Estimates, from a fitted model

For each compound: ML-estimated band gap [eV]; ML-estimated melting point T_m [K]; ML-estimated room-temperature thermal conductivity [W/(cm K)]; ML-estimated shear modulus [gigapascals]
V2CeBO8 | 2.25 1524 0.030 41
KBr0.3F0.7 | 8.10 1042 0.029 13
Fe2SrCu2(BiO4)2 | 1.62 1310 0.018 37
B12.61Ga0.39N2 | 2.28 2092 0.41 170
SmKSe2 | 2.95 1691 0.025 23
Fe1.5Ga0.5O3 (R-3c) | 2.25 1695 0.08 80
WO1.54Se0.46 | 1.28 1878 0.15 71
Te0.64Se0.36 | 0.78 651 0.016 15
Ir6In31.7Al0.3S21 | 1.49 1170 0.016 28
Ag2RuWO6 | 1.62 1134 0.013 24
La1.5Sr0.5NiO4 | 2.84 2101 0.026 68
FeSr2SbS6 | 1.20 1161 0.012 18
Ag2Ga6Cr2S13 | 1.81 1308 0.012 27
KTb0.8Er0.2Se4 | 1.66 1200 0.011 18
CrAg(DyS3)2 | 1.25 1476 0.010 33
GdP2H2CO6 | 6.31 996 0.025 26
C0.7Ga0.3 (Fd-3m) | 2.14 1263 0.30 45
Gd0.98Eu0.01Tb0.01Al0.92Ga0.08O3 | 6.91 2165 0.049 120
Eu2BaSe4 | 1.33 1640 0.012 23
InCsSi2S6 | 3.19 1146 0.009 13
SmOI | 4.35 1731 0.028 24
TiZnN2 | 2.49 1847 0.10 63
Mg0.94Mn0.06SnN2 | 2.14 1765 0.19 73
ScBr3 | 3.95 1009 0.017 10
Gd2Sr6B4Br3N9 | 3.29 1633 0.022 26
Sr2ZnFe2(CrO)2 | 0.65 1485 0.029 50
FeMg3Te4 | 1.82 1297 0.021 14
BaHCl0.25F0.75 | 4.48 1230 0.018 22
AlZr3C3N8 | 3.25 1660 0.058 53
Fe0.5Ru0.5S1.9 | 1.00 1622 0.12 130
CsPbBr0.66Cl2.34 (Pnma) | 2.78 787 0.0033 8
Sn0.3Ca0.7Se | 1.86 1540 0.012 29